Os(0001) coating on PdSi(111)
functional: ML-r²SCAN+rVV10
remark: this method failed a lab check
work of separation: 3.84 J/m²